Co7Sb2O12 [C2] was studied in ML-r²SCAN+U and HSE06, where its static dielectric constant equals 10.2.

Within ML-r²SCAN, the Al3Ir/ZrO2 interface, interfacial oxygen 7 nm⁻² (remark: a learned potential made the glass) is found to have a work per unit area to separate the interface without relaxation of 3.32 J m-2.